# Estimates from a network trained on simulations

Calculations on Al₅GeP₄ [I-4m2] with ML-r²SCAN yield an unscreened plasma frequency of 2.91 eV.

Calculations on HgTi₃O₇ [P-1] with ML-r²SCAN yield a formation enthalpy of -2.77 eV/atom.

Calculations on the In_Ge defect in Ge₇Si₂₅ [P1] with ML-r²SCAN with HSE06 band edges (remark: further charges may be stable) yield a transition level ε(0/-) measured from the VBM of 0.03 eV.

Calculations on MgZn2BeO4 [Pmn21] with ML-HSE yield a predicted band gap Eg of 4.27 eV.

Calculations on Ni₃Tc deposited on a-ZrO₂ with ML-r²SCAN (remark: a learned potential made the glass; this method failed a lab check) yield an effective work function of 4.39 eV.

Calculations on a CsNiCd₂(0001) slab [R3m] with ML-r²SCAN yield a surface energy of 0.20 J/m^2.

With ML-r²SCAN, we obtain for the (0001) surface of MgHf2Ir3 [P-3m1] a vacuum work function of 3.87 eV.

Calculations on a SrGaTi(10-12) slab [P6₃/mmc] with ML-r²SCAN yield a surface energy of 0.80 J/m^2.

Calculations on Bi₄Ti₃O₁₂ [I-43d] with ML-r²SCAN yield a hole effective mass of 2.86 m0.

With ML-r²SCAN+rVV10 with HSE06 band edges, we obtain for Pbcn Mo2C(101) on P-4m2 CdZnTe2(001) [zincblende (100)] (remark: this method failed a lab check) an Ec − EF at the interface of 0.70 eV.

With an ML model of a dielectric-dependent hybrid+SOC, we obtain for Sr0.5Pb0.5ZrO3/YLuO3 on BiLuO3(001) (remark: this method failed a lab check) a hole barrier from the first layer into the second layer of 0.31 eV.

With ML-r²SCAN, we obtain for a dilute Te solute in Ga [I4/mmm] a solution energy relative to the elemental solute of 0.86 eV.

With ML-r²SCAN+rVV10, we obtain for the Tl(0001)/TiAl-terminated Ti₃AlN(001) interface (remark: this method failed a lab check) a work of separation of 1.55 J/m^2.

With ML-r²SCAN, we obtain for the V_Sc (q = 0) defect in Ba₂Sc₂(Al₂Se₅)(AlSe₃)₂ [C2/c] (Sc-rich regime) a formation enthalpy of 7.47 eV.

With ML-r²SCAN+rVV10, we obtain for SeS [Cmcm] a hole effective mass of 0.53 m0.

With ML-r²SCAN+rVV10 with HSE06 band edges, we obtain for the N_Te defect in Y₂ZnTe₃S [P2₁/c] (at the defect's most favorable μ limit) (remark: further charges may be stable) a midgap formation energy of 1.63 eV.